Learned estimates of DFT results for real and hypothetical materials (not calculations).

| formula | space group | functional | dielectric loss factor ε″ at 633 nm wavelength |
|---|---|---|---|
| Cd3TaTe4 | Cmmm | ML-r2SCAN+rVV10 | 7.4 |